Surrogate-model predictions (not calculations)

Task: estimate the ML-r2SCAN+U result for NbV3O10 (P21).
Answer: shear modulus μ 39 GPa

Task: estimate the ML-r2SCAN meta-GGA result for hexagonal O36Sc35 (#187).
Answer: shear modulus μ 107 GPa

Task: estimate the ML-DFT (PBEsol) result for monoclinic Ag2LaMg2O12V3 (#9).
Answer: shear modulus μ 36 GPa

Task: estimate the ML-r2SCAN+rVV10 result for monoclinic LiP3Si2 (#9).
Answer: shear modulus μ 42 GPa